Machine-learning estimates, not calculations

Calculations on a complex of Lu occupying one C site and In at a site normally held by C at nearest-neighbour separation in 4H-SiC with ML-predicted HSE06 yield a fixed-charge binding energy (q = +2) of 1.64 eV. Calculations on a Zr atom occupying a Hf site paired with an extra, interstitial Na atom in monoclinic HfO2 with ML-HSE06 yield a defect-pair binding energy for Zr_Hf(0) + Na_i(+1) → Zr_Hf–Na_i(+1) of 0.04 eV.